Neural-network predictions for known or invented materials (not calculations).

We ran ML-r2SCAN on Nd3Si2Se8Br (C2/c, monoclinic) and found that its density is 5.36 g/cm³.